Machine-learning estimates, not calculations

1. cubic diamond (C), S_C substitution next to an oxygen atom at an interstitial site: ML-estimated HSE06 binding energy for S_C(+1) + O_i(-2) → S_C–O_i(-1) 4.49 eV